Surrogate-model predictions

[ML-predicted r²SCAN+rVV10] Fd-3m Bi2Ru2O7(111) on Fm-3m Cs2GeF6(111) (remark: this method failed a lab check: work of separation): work of separation = 0.33 J/m²
[ML-predicted r²SCAN+rVV10] Bi(01-12)/Nb5Si3(110) interface: work of separation = 2.5 J/m²
[ML-predicted r²SCAN+rVV10] Ni2Si(100)/SrMg(110) interface: work of separation = 2.62 J/m²
[ML-predicted r²SCAN+rVV10] Pnma SrNbO3(010) on P4/mmm MnPd(001): work of separation = 3.08 J/m²
[ML-predicted r²SCAN+rVV10] TmAu(111)/MoB2(10-14) interface: work of separation = 2.8 J/m²
[ML-predicted r²SCAN+rVV10] Ta2N(0001)/Nb2AlC(0001) interface: work of separation = 5.99 J/m²
[ML-predicted r²SCAN+rVV10] P4/mmm CuAu(101) on I4/mmm BaO2(001) (remark: this method failed a lab check: work of separation): work of separation = 0.76 J/m²
[ML-predicted r²SCAN+rVV10] SrSn2As2(0001)/PtSn(10-10) interface: work of separation = 0.77 J/m²
[ML-predicted r²SCAN+rVV10] La(001) on a TiSi(001) substrate (remark: this method has passed no lab check, and failed one on pairs that react): work of separation = 2.32 J/m²
[ML-predicted r²SCAN+rVV10] P4/nmm CuMnAs(100) on F-43m GaP(100) (remark: this method failed a lab check: work of separation): work of separation = 1.79 J/m²
[ML-predicted r²SCAN+rVV10] Fddd TiSi2(111) on Fm-3m Ac(100): work of separation = 2.29 J/m²
[ML-predicted r²SCAN+rVV10] Mg2SiO4(101)/CuScO2(11-20) interface: work of separation = 2.13 J/m²
[ML-predicted r²SCAN+rVV10] Ru(0001)/MoP(10-11) interface: work of separation = 4.57 J/m²
[ML-predicted r²SCAN+rVV10] FeAl3Si2(100)/Cs(100) interface: work of separation = 0.9 J/m²
[ML-predicted r²SCAN+rVV10] P63/mmc CuS(0001) on Pa-3 PdSb2(100): work of separation = 0.92 J/m²
[ML-predicted r²SCAN+rVV10] HfTe2(0001)/Rb2PtCl6(111) interface (remark: this method failed a lab check: work of separation): work of separation = 0.24 J/m²
[ML-predicted r²SCAN+rVV10] hexagonal C(0001)/SbI3(0001) interface (remark: this method failed a lab check: work of separation): work of separation = 0.25 J/m²
[ML-predicted r²SCAN+rVV10] tetragonal MoO2(001)/PbS(100) interface (remark: this method failed a lab check: work of separation): work of separation = 0.78 J/m²
[ML-predicted r²SCAN+rVV10] Pnma PdGe(101) on I-42m V3S(110): work of separation = 2.74 J/m²
[ML-predicted r²SCAN+rVV10] PdTe(0001)/La4Ti3O12(0001) interface (remark: this method failed a lab check: work of separation): work of separation = 0.79 J/m²
[ML-predicted r²SCAN+rVV10] W(110) on CaMoO4(112) (scheelite structure) (remark: this method failed a lab check: a work of adhesion's change between two substrates): work of separation = 1.31 J/m²
[ML-predicted r²SCAN+rVV10] Fdd2 Ba3P4(010) on I41/amd GdVO4(100): work of separation = 0.8 J/m²
[ML-predicted r²SCAN+rVV10] Sn(100) on a Bi2O3(−101) substrate (remark: this method failed a lab check: a work of adhesion's change between two substrates): work of separation = 0.6 J/m²
[ML-predicted r²SCAN+rVV10] Nb2AlC(0001)/PtO2(100) interface (remark: this method failed a lab check: work of separation): work of separation = 5.69 J/m²